{"compound": "monoclinic K3C6O2N8H", "space_group": "C2/c", "method": "ML-r²SCAN", "hole effective mass m_h* [m_e]": 19.3}
{"compound": "monoclinic K3Au3Cl8", "space_group": "C2/c", "method": "ML-r2SCAN+rVV10", "hole effective mass m_h* [m_e]": 0.77}